These calculated values have been blurred a little, so none is exact.

The table lists the approximate r2SCAN with hybrid band edges valence band offset (barrier for holes) for an a-Ta$_{0.9}$B$_{0.1}$O$_{2.4}$/Si gate stack (remark: a learned potential made the glass; this method failed its lab check) as 3.60 eV.
Estimated hole injection barrier for Zr on GaN(0001) (remark: this method failed its lab check) (approximate r2SCAN with HSE06 band edges): about 0.92 eV.
Approximate HSE06 puts the impurity energy in bulk germanium relative to bulk silicon for a substitutional P impurity (Ge or Si site) at the Ge-on-Si(110) interface (sheet concentration of 1.59×10¹⁴ atoms/cm²) at about 0.06 eV.
Using approximate HSE06, we find that the segregation energy relative to bulk germanium for the GaAs/Ge(001) heterojunction with Se replacing an interfacial Ge atom (sheet concentration of 1.55×10¹⁴ atoms/cm²) is -0.52 eV.
Within approximate r²SCAN, the ideal work of separation with unrelaxed surfaces for the crystalline WN–a-Al$_2$O$_3$ interface, with 7 interfacial O atoms per nm² (remark: a learned potential made the glass) comes to 3.0 J/m².
The pairing energy (neutral pair from neutral constituents, energy cost of separating the pair) for the Cu–C complex (Cu$_{\mathrm{i}}$–C$_{\mathrm{O}}$) in α-quartz SiO$_2$ (P3$_2$21), according to approximate HSE06, is about 4.60 eV.
If you need the pairing energy (Fermi level at the host's own trapped hole's level, energy cost of separating the pair) for the vacancy–Mg complex (Va$_{\mathrm{Sr}}$–Mg$_{\mathrm{Ti}}$) in antiferrodistortive SrTiO$_3$ (remark: sensitive to the host's soft mode; the perfect host can distort, which the reference lacks; the host may rearrange around Mg_Ti–v_Sr(0); the host may rearrange around Mg_Ti(0); the host may rearrange around v_Sr(0)), approximate HSE06 gives about 1.08 eV.
Approximate HSE06 puts the pairing energy (neutral pair from neutral constituents, energy cost of separating the pair) for Zn on Ga's site next to a vacancy of As in CuAu-I ordered InGaAs2 (P-4m2, an ordered alloy) at 1.3 eV.
Applied to the vacancy–Si complex (Va$_{\mathrm{N}}$–Si$_{\mathrm{Al}}$) in wurtzite AlN (P6$_3$mc), approximate HSE06 gives the pairing energy ((Si$_{\mathrm{Al}}$-Va$_{\mathrm{N}}$)$^{3-}$ from Si$_{\mathrm{Al}}^{-}$ + Va$_{\mathrm{N}}^{2-}$, energy cost of separating the pair) as 2.85 eV.
Note that the approximate r2SCAN+rVV10 with HSE06 band edges CBO (top layer relative to the bottom layer) for a vertical GeH/antimonene heterostructure of monolayers is -0.04 eV.
[approximate r²SCAN] The metastable (+/2+) double donor level above the valence band for In on Cd's site next to interstitial H in zinc-blende CdTe (F-43m) is about 1.14 eV.
As for the junction between Al$_{0.5}$Ga$_{0.5}$N and In$_{0.3125}$Al$_{0.5}$Ga$_{0.1875}$N (substrate: GaN(0001)), the CBO (second layer relative to the first layer) with approximate HSE06 + spin-orbit coupling comes out at -1.0 eV.
In this work, the (3−/2−) triple acceptor level above the valence band for a vacancy of Zn next to a vacancy of Zn in zinc-blende ZnS (F-43m) (remark: v_Zn–v_Zn can rearrange into a lower defect) at the approximate r²SCAN level is 1.6 eV.
